Estimated by a model fitted to DFT

crystal, method, remark, W_sep [J/m2]
Zr(10-10)/TaRu(101), ML-predicted r2SCAN+rVV10, -, 4.14
Nb4O5(101)/bcc W(110), ML-predicted r2SCAN+rVV10, -, 3.15
Zn(0001) on WSi2(101) (molybdenum disilicide structure), ML-predicted r2SCAN+rVV10, "this method has passed no lab check, and failed one on pairs that react", 1.87
Gd2BiO2(001)/Al(110), ML-predicted r2SCAN+rVV10, -, 2.01
ScTe(10-10)/KTbS2(0001), ML-predicted r2SCAN+rVV10, this method failed a lab check: work of separation, 0.29
I4/mcm Hf2Ge(211) on P-3m1 CaZn2As2(0001), ML-predicted r2SCAN+rVV10, this method failed a lab check: work of separation, 1.82
CrB4(101)/Ge(110), ML-predicted r2SCAN+rVV10, this method failed a lab check: work of separation, 2.33
ErMg(111)/Hf2Ge(112), ML-predicted r2SCAN+rVV10, -, 3.21
IrGe(101)/TaNi2(001), ML-predicted r2SCAN+rVV10, -, 4.02
CrO2(110)/Zn2SnO4(010) [spinel (110)], ML-predicted r2SCAN+rVV10, this method failed a lab check: work of separation, 1.53
PtCoO2(0001)/Nb5N6(0001), ML-predicted r2SCAN+rVV10, -, 4.07
HfRu(111)/Ge(111), ML-predicted r2SCAN+rVV10, this method failed a lab check: work of separation, 3.34
CaMg2Bi2(0001)/CoF2(101), ML-predicted r2SCAN+rVV10, -, 0.88
NiSi2(111)/Na2PtO2(001), ML-predicted r2SCAN+rVV10, this method failed a lab check: work of separation, 0.59
AlB2-type YSi2(10-11)/CaZn2P2(0001), ML-predicted r2SCAN+rVV10, this method failed a lab check: work of separation, 0.91
Cd(0001)/PtIn2(110), ML-predicted r2SCAN+rVV10, -, 1.34
LuVO4(100)/ZrSiO4(100), ML-predicted r2SCAN+rVV10, -, 2.06
LaPb3(110)/LiCoO2(0001), ML-predicted r2SCAN+rVV10, this method failed a lab check: work of separation, 1.24
Pd(100)/K2PtCl4(001), ML-predicted r2SCAN+rVV10, this method failed a lab check: work of separation, 0.28
V(110)/IrSi(011) interface, ML-predicted r2SCAN+rVV10, "this method has passed no lab check, and failed one on pairs that react", 4.64
ThIr5(0001)/TaIr3(111), ML-predicted r2SCAN+rVV10, -, 5.8
NaBr(100)/tetragonal BaTiO3(100), ML-predicted r2SCAN+rVV10, -, 1.06
WC(10-11)/RbAu(110), ML-predicted r2SCAN+rVV10, this method failed a lab check: work of separation, 1.35
WC(10-10)/Bi4Te3(10-11), ML-predicted r2SCAN+rVV10, this method failed a lab check: work of separation, 1.35
Fm-3m Li2S(110) on Fm-3m K2O(111), ML-predicted r2SCAN+rVV10, -, 0.31
TiRe(100)/AlF3(01-12), ML-predicted r2SCAN+rVV10, this method failed a lab check: work of separation, 0.81
LaRu2(110)/Ba2TiO4(10-1), ML-predicted r2SCAN+rVV10, this method failed a lab check: work of separation, 1.56
LiTl(111)/Ru(10-11), ML-predicted r2SCAN+rVV10, -, 2.74
ZnTe(111)B/InP(111)B, ML-predicted r2SCAN+rVV10, -, 0.84
RhF3(0001)/TeO3(0001), ML-predicted r2SCAN+rVV10, -, 3.11
NbSi2(10-10)/Pt(110), ML-predicted r2SCAN+rVV10, -, 5.61
Hf5Te4(110)/FePt(001), ML-predicted r2SCAN+rVV10, -, 2.16